Q: What does ML-r²SCAN give for amorphous As24S26Se50 (remark: a learned potential made the glass)?
A: The static relative permittivity is 9.

Task: estimate the ML-r²SCAN result for Ba18.2Si14.8Zr9.3O40.4N17.3 glass (remark: a learned potential made the glass).
Answer: static relative permittivity 14

Task: estimate the ML-r²SCAN result for amorphous Ni73P27 oxide (remark: a learned potential made the glass).
Answer: static relative permittivity 9

Task: estimate the ML-r²SCAN result for amorphous Ca85Mo15 oxide (remark: a learned potential made the glass).
Answer: static relative permittivity 14